Co2MnSi(111) grown on LaScO3(111) by ML-r2SCAN+rVV10 -> closest atomic contact across the interface 1.85 Å
Na2B2O4(OH)4 (space group P21/c), absolute temperature 300 K by ML-r2SCAN+rVV10 -> median speed of heat-carrying phonons 2.86 km s⁻¹
MgRhIn5 (space group P4/mmm) by ML-DFT-r2SCAN -> second-order elastic constant C11 89 GPa
Ca2Au6Mn3 (space group P-62m) by ML-DFT-r2SCAN -> shear sound velocity 1.52 km s⁻¹